Surrogate-model predictions

The Si(S)–V(Mo) center in 2H-MoS2 was studied in ML-HSE06 hybrid DFT, where its binding energy (positive if they attract) (between neutral defects) equals 2.82 eV. Within ML-predicted HSE06 hybrid DFT, N on O's site next to N on O's site in monoclinic HfO2 (P21/c) is found to have a binding energy (positive if they attract) (N_O(-1) + N_O(-1) → N_O–N_O(-2)) of -0.29 eV. Zn-vacancy-assisted migration of Zn-site Zr in ZnO (zinc oxide) (P6_3mc) (wurtzite, neutral) was studied in estimated r2SCAN meta-GGA, where its migration barrier equals 1.49 eV. Zn migration by the vacancy mechanism in NiSi2 (Fm-3m) (fluorite-type, on Si's site, paired with a vacancy of Si) was studied in ML-estimated r2SCAN meta-GGA, where its migration barrier equals 1.83 eV. Within surrogate HSE06 hybrid DFT, the Ti(Si)–Y(Si) center in β-Si3N4 (P6_3/m) is found to have a binding energy (positive if they attract) (Ti_Si(-2) + Y_Si(-1) → Ti_Si–Y_Si(-3)) of -0.87 eV. Within estimated HSE06 hybrid DFT, vanadium (V, which isn't a vacancy) on Si's site next to interstitial F in diamond cubic Si (Fd-3m) (remark: shallow levels aren't counted) is found to have a transition level above valence band (+2/+1) of 0.19 eV. The S(O)–Co(i) center in m-ZrO2 was studied in estimated HSE06 hybrid DFT (remark: shallow levels aren't counted), where its transition level above valence band (+1/0) equals 3.93 eV. Zn-vacancy-assisted migration of Zn-site Ti in ZnTe (zinc telluride) (F-43m) (zinc-blende, neutral) was studied in ML-predicted HSE06 hybrid DFT, where its migration barrier equals 1.56 eV. The Cu(Al)–Ti(La) center in rhombohedral perovskite LaAlO3 was studied in surrogate HSE06 hybrid DFT, where its binding energy (positive if they attract) (Cu_Al(-2) + Ti_La(-1) → Cu_Al–Ti_La(-3)) equals 0.04 eV. The As(Si)–F(Si) center in zinc-blende Si0.5Ge0.5 (an ordered alloy) was studied in surrogate HSE06 hybrid DFT, where its binding energy (positive if they attract) (As_Si(+1) + F_Si(-1) + e⁻ → As_Si–F_Si(-1)) equals 0.83 eV. Within surrogate HSE06 hybrid DFT, the Br(N)–B(i) center in h-BN (P6_3/mmc) (remark: shallow levels aren't counted) is found to have a transition level above valence band (+1/0) of 3.53 eV. Within ML-predicted HSE06 hybrid DFT, the As(N)–Fe(i) center in 2H-AlN is found to have a binding energy (positive if they attract) (As_N(+1) + Fe_i(+1) → As_N–Fe_i(+2)) of 0.7 eV. Within surrogate HSE06 hybrid DFT, a defect pair of a N interstitial defect and a vanadium interstitial defect in tetragonal SrTiO3 (I4/mcm) is found to have a binding energy (positive if they attract) (N_i(0) + vanadium_i(+2) → N_i–vanadium_i(+2)) of 0.52 eV. Within ML-estimated HSE06 hybrid DFT, the Li(Al)–Li(Al) center in corundum (Al2O3) is found to have a binding energy (positive if they attract) (Fermi level at the conduction band's bottom) of -1.89 eV. Within estimated HSE06 hybrid DFT, Ga on Hf's site next to Se on O's site in HfSiO4 (I41/amd) is found to have a binding energy (positive if they attract) (Ga_Hf(-1) + Se_O(+1) → Ga_Hf–Se_O(0)) of 1.58 eV. P hopping between interstitial positions in BeO (beryllium oxide) (P6_3mc) (wurtzite, -1 charge state) was studied in ML-r2SCAN meta-GGA, where its migration barrier equals 1.52 eV. Within ML-estimated HSE06 hybrid DFT, the S(O)–Ta(Ga) center in β-Ga2O3 (C2/m) (remark: shallow levels aren't counted) is found to have a transition level above valence band (+2/+1) of 3.19 eV. In-vacancy-assisted migration of In-site Cd in InP (indium phosphide) (F-43m) (zinc-blende, -4 charge state) was studied in ML-r2SCAN meta-GGA, where its migration barrier equals 1.79 eV. Within ML-predicted HSE06 hybrid DFT, the Be(C)–O(C) center in 4H-SiC (remark: shallow levels aren't counted) is found to have a transition level above valence band (0/-1) of 2.96 eV. The V(O)–Ni(i) center in cubic Y2O3 (Ia-3) was studied in surrogate HSE06 hybrid DFT (remark: shallow levels aren't counted), where its transition level above valence band (-1/-2) equals 5.38 eV. Within surrogate HSE06 hybrid DFT, the Be(Ga)–Sc(In) center in InGaZnO4 (indium gallium zinc oxide) (P2/m) (an ordered alloy) is found to have a binding energy (positive if they attract) (Fermi level at the conduction band's bottom) of 0.01 eV. The Ti(Ga)–Zn(Ga) center in wurtzite GaN (P6_3mc) was studied in estimated HSE06 hybrid DFT, where its binding energy (positive if they attract) (Fermi level at the valence band's top) equals 0.28 eV. Within ML-estimated HSE06 hybrid DFT, the As(Sc)–Sn(Sc) center in cubic Sc2O3 (Ia-3) is found to have a binding energy (positive if they attract) (As_Sc(-2) + Sn_Sc(-1) → As_Sc–Sn_Sc(-3)) of 0.21 eV. Within ML-estimated HSE06 hybrid DFT, the Co(C)–Ge(C) center in diamond (C) is found to have a binding energy (positive if they attract) (Co_C(-1) + Ge_C(0) → Co_C–Ge_C(-1)) of -1.12 eV.